- NbMn2Se4 (I-4): ML-DFT (r2SCAN) cohesive energy with spin-orbit coupling 4.04 eV/atom
- AlZr3Sr3 (C2/m): ML-DFT (r2SCAN) sunlight absorbed by an opaque piece 44.4 %
- Pu8S9 (R-3m): ML-r2SCAN+rVV10 vibrational free energy (50 K) 28.7 meV/atom
- Sc6CAu5 (C2/m): ML-DFT (r2SCAN) resistivity times mean free path along worst axis 21.5 ×10⁻¹⁶ Ω m²